Surrogate-model predictions for real and hypothetical materials:

- Cu(111)/Si<sub>3</sub>N<sub>4</sub>(10−10) (β-silicon nitride structure): ML-r2SCAN+rVV10 with HSE06 band edges n-type SBH 3.70 eV
- Pd(111) on KCl(001) (rock salt structure): ML-r2SCAN+rVV10 with HSE06 band edges n-type SBH 3.11 eV
- Re(0001)/PbF<sub>2</sub>(111) (fluorite type): ML-r2SCAN+rVV10 with HSE06 band edges n-type SBH 2.32 eV
- TiN(001)/LaScO<sub>3</sub>(100) (orthorhombic perovskite type): ML-r2SCAN+rVV10 with HSE06 band edges n-type SBH 1.63 eV
- Mg(0001)/SnO2-terminated BaSnO<sub>3</sub>(001) (cubic perovskite type): ML-r2SCAN+rVV10 with HSE06 band edges n-type SBH -0.74 eV
- Os(0001)/Si<sub>2</sub>N<sub>2</sub>O(110) (sinoite type): ML-r2SCAN+rVV10 with HSE06 band edges n-type SBH 4.31 eV
- CoAl(110)/BaO(001) (rock salt type): ML-r2SCAN+rVV10 with HSE06 band edges n-type SBH 1.83 eV
- Ta(110)/SrHfO<sub>3</sub>(001) (orthorhombic perovskite type): ML-r2SCAN+rVV10 with HSE06 band edges n-type SBH 1.29 eV